Within ML-r²SCAN, the NiSb/GaAs(100) metal-semiconductor junction is found to have an interface energy per unit area of 0.94 J/m^2.

Within ML-r²SCAN, neutral Va_Si in W5Si (P-3m1) (at the Si-rich extreme) is found to have an energy of formation of 2.14 eV.

non-crystalline germanium-arsenic-tellurium (21 at.% Ge, 48 at.% As and 31 at.% Te) was studied in ML-r²SCAN (remark: a learned potential made the glass), where its static dielectric constant ε0 equals 20.0.

Re2RuLa (P63mc) was studied in ML-r²SCAN, where its modulus of rigidity (G) equals 39.1 GPa.

TaV2Cu4Ag2 (C2/m) was studied in ML-r²SCAN, where its free-carrier plasma frequency equals 2.99 eV.

Na3RuIn (P-6m2) was studied in ML-r²SCAN, where its modulus of rigidity (G) equals 9.3 GPa.

The (102) surface of MgBe3Te4 (I-42m) was studied in ML-r²SCAN, where its surface energy γ equals 0.38 J/m^2.

The N–O antisite pair in C3F5NO2SZn (P212121) (charge: 0) was studied in ML-r2SCAN+rVV10, where its antisite pair formation energy (nearby sites) equals 1.42 eV.

calcium tellurate (P21/c) was studied in ML-r²SCAN, where its clamped-ion permittivity ε∞ computed with the r2SCAN functional equals 3.62.

Within ML-r2SCAN+U, NaCdMoF6 (P-31c) is found to have an electron band mass of 0.59 m₀.

Within ML-r²SCAN, Ga3ScAs4(100) (P-43m) (from the bulk band edges) is found to have an ionization potential (IP) of 5.00 eV.

hexagonal PbI2(0001) [4H polytype] on tetragonal CdZnTe2(100) [zincblende (110)] was studied in ML-r2SCAN+rVV10 (remark: this method failed a lab check), where its work of separation equals 0.16 J/m^2.

Ta4ZnGe2O (P-6m2) was studied in ML-r²SCAN, where its modulus of rigidity (G) equals 84 GPa.

Fm-3m Ag(100) on P213 CoSi(111) was studied in ML-r2SCAN+rVV10 (remark: this method failed a lab check), where its work of separation equals 2.59 J/m^2.

Sn_P in boron phosphide (F-43m) was studied in an ML model of the study of a defect (r2SCAN, against HSE06's band edges) (remark: further charges may be stable), where its mid-gap defect formation energy in the most favourable chemical-potential limit equals 3.11 eV.

Within ML-r2SCAN+rVV10 with HSE06 band edges, P-31c Ti6O(10-10) on R-3 CaSnO3(01-12), fit 2 (remark: this method failed a lab check) is found to have a Schottky barrier to the conduction band of 0.46 eV.